Neural-network predictions (not simulated directly).

Ba2ZrO4 (space group I4/mmm), interstitial S by an ML model of the study of a defect (r2SCAN, against HSE06's band edges) (remark: further charges may be stable) -> defect formation energy E$_{f}$ (E$_{F}$ at midgap, most favorable chemical potentials) 3.25 eV